Cs4FeO3 [P-1] by ML-r2SCAN+U and HSE06 -> static εr 11
Cs3In2Br9(10-11) surface [P6_3/mmc], from the bulk band edges by ML-r2SCAN+rVV10 -> VBM depth below vacuum 6.6 eV